Approximate values: calculated results with some random noise added.

Our approximate HSE06 estimate of the ε(3-/-) − E_v for the complex formed by an interstitial fluorine atom and a substitutional calcium impurity at the zirconium site in baddeleyite (ZrO2) (remark: Ca_Zr–F_i(-1) can rearrange into a lower defect; the host may rearrange around Ca_Zr–F_i(-1); Ca_Zr–F_i can rearrange into a lower defect) is about 1.93 eV.
At the approximate r2SCAN with HSE06 band edges level, the φ_Bp for the interface between NbGa3 and c-BN(110) (remark: this method failed its lab check) is about 2.88 eV.
What does approximate HSE06 give for the energy of partitioning from GaAs into Al0.25Ga0.75As of Bi incorporated on the As sublattice at the Al0.25Ga0.75As-on-GaAs(001) interface (1.56×10¹⁴ per cm²)? -0.03 eV.
For the φ_Bp for a delafossite PtCoO2(0001) contact on sillenite-type Bi12SiO20(100) (remark: this method failed a lab check: a barrier's change between two metals on one substrate), the approximate r2SCAN+rVV10 with HSE06 band edges value is 1.7 eV.
